| Crystal | Symmetry | System | Method | Formation enthalpy [eV] |
|---|---|---|---|---|
| Er₂Hf₂O₇ | Fd3̄m | V_O⁰, O-rich | ML-r2SCAN meta-GGA | 5.95 |